Neural-network predictions for known or invented materials:

NpCoC (P42/mmc), (100) surface / ML-r2SCAN meta-GGA / surface energy 1.92 J/m²
K₄Ti₃S₁₄ (001) (C2/c) / ML-r2SCAN+rVV10 / surface energy 0.23 J/m²
Sc₆AuIn₂ (P6̄2m) / ML-r2SCAN meta-GGA / E_f -0.50 eV/atom
Ta2Ba3O8 (Pbam) / ML-r2SCAN meta-GGA / compression modulus 93 GPa
Li in the Co matrix (T = 600 K) / ML-r2SCAN meta-GGA / grain-boundary segregation free energy ΔG_seg -0.24 eV
a-Si₀.₅₄Y₀.₃₂Al₀.₁₄O₁.₇₇ / ML-r2SCAN meta-GGA (remark: a learned potential made the glass) / predicted energy gap including band tails 4.68 eV
U₆Si₇Pd₈Pb (Immm) / ML-r2SCAN meta-GGA / E_f -0.66 eV/atom
β-Al₀.₂₅In₀.₂₅Ga₁.₅O₃/β-AlInₓGa₁₋ₓO₃ (x = 0.25) heterojunction, coherently strained to (010)-oriented β-Al₀.₂₅Ga₁.₇₅O₃ / an ML model of a dielectric-dependent hybrid + SOC (remark: this method failed a lab check) / conduction band lineup (second layer measured from the first layer) 0.64 eV
Rb2MgCl4 (I4/mmm) / ML-r2SCAN meta-GGA / predicted band gap Eg 5.66 eV
Ba₃Ag₄Ge₄ (P2₁), neutral germanium monovacancy, Ge-rich / ML-r2SCAN meta-GGA / formation energy 1.19 eV
Li3Zr12O8N8 (R-3m), (10-14) surface / ML-RPBE / energy of hydrogen adsorption with the revised Perdew–Burke–Ernzerhof (RPBE) functional -0.47 eV
a-B₀.₅O₀.₃₃N₀.₁₇ (3.109 g/cm3) / ML-r2SCAN+rVV10 (remark: a learned potential made the glass) / formation energy per atom (E_form) -1.05 eV/atom